Surrogate-model predictions for known or invented materials (not first-principles results)

monoclinic Cr2CuS6 (C2/m) | ML-r2SCAN+rVV10 | density 3.86 g/cm³
rhombohedral ScGa3B4O12 (R-3) | ML-r2SCAN+rVV10 | density 4.53 g/cm³
monoclinic VPtTe4 (C2/m) | ML-r2SCAN+rVV10 | density 7.97 g/cm³
monoclinic Ga4SnO7 (Cc) | ML-r²SCAN | density 4.97 g/cm³